# Surrogate-model predictions for possibly hypothetical materials

Task: estimate the ML-r²SCAN result for TbSbSe [Pnma].
Answer: interband ε2 (5 eV) 10

Q: What does ML-r²SCAN give for Os5TaZr2B2 [P4/mbm]?
A: The interband ε2 (0.5 eV) is 10.

Q: What does ML-r²SCAN give for UCuBa2O6 [I4/m]?
A: The vibrational free energy (1000 K) is -314 meV/atom.

Task: estimate the ML-r²SCAN result for Cu3SnAl2W3 [C2].
Answer: interband ε2 (1.5 eV) 25